# Learned estimates of DFT results for materials that may not exist

## monoclinic ZrEuF₇ (space group P2₁, monoclinic)
ML-r2SCAN+rVV10 results
magnetisation: 0.467 T

## BaHfN₂(001) (P4/nmm) covered by RbErO₂(0001) (R3̄m), fit 2
ML-r2SCAN+rVV10 with HSE06 band edges results
remark: 4f levels left out
conduction offset (film less substrate): 2.82 eV

## Sb₂Te₃(0001) (R3̄m)/La₂O₂Se(0001) (P3̄m1)
ML-r2SCAN+rVV10 results
shortest distance across: 3.34 Å

## orthorhombic Co₂Tc₄Ti₅ (space group Cmcm, orthorhombic)
ML-r2SCAN results
elastic constant (C66): 79.7 GPa

## tetragonal Bi₂Sn₂Ba₂F (space group I4/mmm, tetragonal)
ML-r2SCAN+rVV10 results
cohesive energy: 3.80 eV/atom

## orthorhombic ZnSrY₂ (space group Cmcm, orthorhombic)
ML-r2SCAN+rVV10 results
reflectance (dip in reflectance): 46.4 %

## orthorhombic AlFe₃O (space group Cmcm, orthorhombic)
ML-r2SCAN results
unscreened plasma energy of free electrons: 3.36 eV

## cubic GaTi₃O (space group Pm3̄m, cubic)
ML-r2SCAN results
colour CIELAB (L*): 79.4